Machine-learning estimates, not calculations

formula	functional	remark	result
CuAu-I-type MnPt(101)/cubic PmPo(100)	ML-predicted r2SCAN+rVV10	-	work of separation per unit area 2.1 J m⁻²
TiAl(101) on HfSi(111) (FeB structure)	ML-predicted r2SCAN+rVV10	this method has passed no lab check, and failed one on pairs that react	interface separation energy 3.1 J m⁻²
α-V$_{3}$S(110)/cubic ZrMo$_{2}$(111)	ML-predicted r2SCAN+rVV10	-	work of separation per unit area 4.1 J m⁻²
I4/mcm RbN3(001) on P42/mnm TiO2(100)	ML-predicted r2SCAN+rVV10	-	work of separation per unit area 0.7 J m⁻²
4H-CdBr$_{2}$(0001) [4H polytype]/trigonal SrMg$_{2}$As$_{2}$(0001)	ML-predicted r2SCAN+rVV10	-	work of separation per unit area 0.3 J m⁻²
tetragonal TaO$_{2}$(100)/hexagonal TiSe(10$\bar{1}$0)	ML-predicted r2SCAN+rVV10	-	work of separation per unit area 0.7 J m⁻²
P63/mmc Ru(10-10) on R-3m PdCoO2(01-12)	ML-predicted r2SCAN+rVV10	-	work of separation per unit area 3.1 J m⁻²
CaCO$_{3}$(10$\bar{1}$4)/Zn(0001) interface	ML-predicted r2SCAN+rVV10	this method failed a lab check: a work of adhesion's change between two substrates	interface separation energy 0.4 J m⁻²
Cmcm ScGe2(010) on P63/mmc NiAs(10-11)	ML-predicted r2SCAN+rVV10	-	work of separation per unit area 2.8 J m⁻²
P-3m1 HfTe2(0001) on P-3m1 PtTe2(0001)	ML-predicted r2SCAN+rVV10	-	work of separation per unit area 0.4 J m⁻²
cubic Fe(100)/cubic LaTe(100)	ML-predicted r2SCAN+rVV10	-	work of separation per unit area 1.5 J m⁻²
cubic MgAu(111)/orthorhombic Sc$_{2}$Se$_{3}$(001)	ML-predicted r2SCAN+rVV10	this method failed a lab check: work of separation	work of separation per unit area 0.9 J m⁻²
orthorhombic CaAg(010)/hexagonal Hf(10$\bar{1}$0)	ML-predicted r2SCAN+rVV10	-	work of separation per unit area 2 J m⁻²
F-43m BP(111)A on P63/mmc MoS2(0001)	ML-predicted r2SCAN+rVV10	-	work of separation per unit area 1.1 J m⁻²
tetragonal NbP(001)/hexagonal Re(0001)	ML-predicted r2SCAN+rVV10	-	work of separation per unit area 4.9 J m⁻²
cubic VH$_{2}$(110)/cubic Ir(111)	ML-predicted r2SCAN+rVV10	-	work of separation per unit area 4.3 J m⁻²
TeO$_{2}$(101)/Nb(110) interface	ML-predicted r2SCAN+rVV10	this method failed a lab check: a work of adhesion's change between two substrates	interface separation energy 3.5 J m⁻²
fcc Cu(100)/cubic FeCo(110)	ML-predicted r2SCAN+rVV10	-	work of separation per unit area 3.6 J m⁻²
full-Heusler Co$_{2}$FeAl(100)/cubic LuPd(110)	ML-predicted r2SCAN+rVV10	-	work of separation per unit area 3.3 J m⁻²
BaO-ended BaSnO$_{3}$(001)/Ag(111) interface	ML-predicted r2SCAN+rVV10	this method failed a lab check: a work of adhesion's change between two substrates	interface separation energy 0.6 J m⁻²
cubic YH$_{2}$(111)/hexagonal CdSe(10$\bar{1}$0)	ML-predicted r2SCAN+rVV10	this method failed a lab check: work of separation	work of separation per unit area 0.9 J m⁻²
Pna21 ZnSiN2(010) on P42/nmc ZrO2(100)	ML-predicted r2SCAN+rVV10	-	work of separation per unit area 1.7 J m⁻²
I4/mcm Ni2B(211) on C2/m Ni3Sn4(100)	ML-predicted r2SCAN+rVV10	-	work of separation per unit area 3.1 J m⁻²
cubic TiN(100)/tetragonal Ca$_{2}$ZnN$_{2}$(001)	ML-predicted r2SCAN+rVV10	this method failed a lab check: work of separation	work of separation per unit area 0.8 J m⁻²